Machine-learning estimates, not calculations

surrogate r²SCAN+rVV10 run on Pnma ZrGe(001) on P41212 TeO2(110) (remark: this method failed a lab check: work of separation) finished: work of separation = 1.9 J/m2
surrogate r²SCAN+rVV10 run on Bi₂Ru₂O₇(111)/hexagonal ZnS(0001)A interface (remark: this method failed a lab check: work of separation) finished: work of separation = 1.34 J/m2
surrogate r²SCAN+rVV10 run on P42/mnm TaO2(100) on R3m MoS2(0001) (remark: this method failed a lab check: work of separation) finished: work of separation = 0.3 J/m2
surrogate r²SCAN+rVV10 run on V₃Ge(100)/TiSi₂(111) [Fddd] interface finished: work of separation = 3.79 J/m2
surrogate r²SCAN+rVV10 run on ScAl₃(100)/Y₂C₃(100) interface finished: work of separation = 2.19 J/m2
surrogate r²SCAN+rVV10 run on In(001)/MoGe₂(001) interface finished: work of separation = 2.5 J/m2
surrogate r²SCAN+rVV10 run on SrF₂(111)/Li₂Se(111) interface finished: work of separation = 0.98 J/m2
surrogate r²SCAN+rVV10 run on bcc W(100)/Nb₂Se(001) interface finished: work of separation = 2.9 J/m2
surrogate r²SCAN+rVV10 run on NiS(101̄1)/TaB₂(101̄1) interface finished: work of separation = 2.12 J/m2
surrogate r²SCAN+rVV10 run on Co₂Si(101)/LiGa(111) interface finished: work of separation = 2.43 J/m2
surrogate r²SCAN+rVV10 run on Co₂MnSi(111)/Pt(100) interface finished: work of separation = 4.99 J/m2
surrogate r²SCAN+rVV10 run on Pnma MoGe2(101) on P21/m PbTi3O7(101) (remark: this method failed a lab check: work of separation) finished: work of separation = 0.97 J/m2